Learned estimates of DFT results for real and hypothetical materials (not simulated directly).

[ML-DFT-r2SCAN] TaMoRhIr (Pmmm): R at λ = 550 nm = 58.9 %
[ML-DFT-r2SCAN] ZrSrSi2 (Amm2, orthorhombic): Re(ε) at 633 nm = 8.1
[ML-r²SCAN+rVV10] La4Pd2Te (R-3m, rhombohedral): mean imaginary part of the interband dielectric function from 800 to 2500 nm = 35.8
[ML-DFT-r2SCAN] PdOsO4 (Cmmm, orthorhombic), temperature: 300 K: cutoff frequency for 50% of the phonon heat transport = 96 cm^-1
[ML-DFT-r2SCAN] Zr3Al7CrFe5Pt3 (P-6m2, hexagonal): density of states at the Fermi level = 0.492 per eV per atom
[ML-DFT-r2SCAN] Ca3HfZn4In2Ga8 (P4/mmm, tetragonal): ρ0 × λ = 15.9 ×10⁻¹⁶ Ω m²
[ML-r²SCAN+U] CoCuGe2BiO8 (Pbam): ρ = 6.35 g/cm3
[ML-r²SCAN+rVV10 and r²SCAN] GeSe (C2, monoclinic): maximum polar LO phonon wavenumber = 262 cm^-1
[ML-r²SCAN+rVV10] BiTe2 (P-3m1): lowest plasmon energy ħω_pl = 5.4 eV
[ML-DFT-r2SCAN] KMn2Fe5W8O8 (R3m, rhombohedral): energy by which FM order is favored over the best competing order = -65 meV per magnetic atom
[ML-DFT-r2SCAN] CuBiIn2 (P3m1, trigonal): imaginary part of the interband dielectric function at 3 eV = 10.0
[ML-r²SCAN+rVV10] Pbam Bi2Al4O9(100) on R3c LiTaO3(11-20): interfacial dipole = -1.45 eV